Machine-learning estimates, not calculations

ML-r2SCAN+rVV10 predicts that the orthorhombic Ag3Sn (021)/tetragonal tin dioxide (101) interface (remark: this method failed a lab check: work of separation) has a work of interfacial separation of 1.16 J/m2. ML-r2SCAN+rVV10 gives the cubic Cu3Au (111)/hexagonal rhenium (10-10) interface a work of interfacial separation of 4.17 J/m2. ML-r2SCAN+rVV10 predicts that the hexagonal sodium arsenide (10-10)/orthorhombic Rb2P3 (001) interface has a work of interfacial separation of 0.29 J/m2. ML-r2SCAN+rVV10 gives the hexagonal vanadium aluminum carbide (0001)/monoclinic Lu2WO6 (001) interface (remark: this method failed a lab check: work of separation) a work of interfacial separation of 3.15 J/m2. ML-r2SCAN+rVV10 gives the anosovite-type tantalum(V) nitride (110)/orthorhombic InGaN2 (010) [wurtzite (10-10)] interface a work of interfacial separation of 2.51 J/m2. ML-r2SCAN+rVV10 predicts that a strontium (111)/cobalt monosilicide (110) stack (remark: this method has passed no lab check, and failed one on pairs that react) has a work of separation (WoS) of 2.07 J/m2. ML-r2SCAN+rVV10 gives the CsCl-type HoRh (100)/Chevrel-phase Mo3Te4 (10-11) interface a work of interfacial separation of 2.36 J/m2. ML-r2SCAN+rVV10 predicts that the B1 terbium monotelluride (100)/hexagonal YGa2 (0001) interface has a work of interfacial separation of 1.52 J/m2. ML-r2SCAN+rVV10 predicts that the tetragonal niobium phosphide (001)/rhombohedral Ti8C5 (01-12) interface has a work of interfacial separation of 3.39 J/m2. ML-r2SCAN+rVV10 predicts that the hexagonal hafnium diboride (10-11)/chalcopyrite-type zinc tin antimonide (110) interface (remark: this method failed a lab check: work of separation) has a work of interfacial separation of 1.65 J/m2. ML-r2SCAN+rVV10 gives the cubic silicon (100)/sulvanite-type copper vanadium selenide (100) interface a work of interfacial separation of 1.06 J/m2. ML-r2SCAN+rVV10 gives the monoclinic tantalum triselenide (001)/cubic germanium (110) interface (remark: this method failed a lab check: work of separation) a work of interfacial separation of 0.87 J/m2. ML-r2SCAN+rVV10 predicts that the rhombohedral cadmium cyanamide (01-12)/orthorhombic yttrium orthoaluminate (001) interface has a work of interfacial separation of 1.54 J/m2. ML-r2SCAN+rVV10 gives the orthorhombic cobalt monoboride (001)/monoclinic bismuth vanadate (110) interface (remark: this method failed a lab check: work of separation) a work of interfacial separation of 1.53 J/m2. ML-r2SCAN+rVV10 predicts that Pnma PtSi(101) on Fm-3m Ir(100) has a work of interfacial separation of 4.27 J/m2. ML-r2SCAN+rVV10 predicts that a zinc (0001)/cobalt monosilicide (001) stack (remark: this method has passed no lab check, and failed one on pairs that react) has a work of separation (WoS) of 2.1 J/m2.